Output of a DFT surrogate for materials that may not exist (not calculations).

Q: What does ML-r2SCAN+rVV10 with HSE06 band edges give for the Pt (111) (Fm-3m)/NaBr (100) (Fm-3m) interface, coincidence cell 2 (remark: this method failed a lab check)?
A: The Schottky barrier height for electrons is 2.63 eV.

Task: estimate the ML-r2SCAN+rVV10 with HSE06 band edges result for R32 Ni3Se2(10-11) on Cmc21 Ag2GeS3(100) (remark: this method failed a lab check).
Answer: Schottky barrier height for electrons 0.41 eV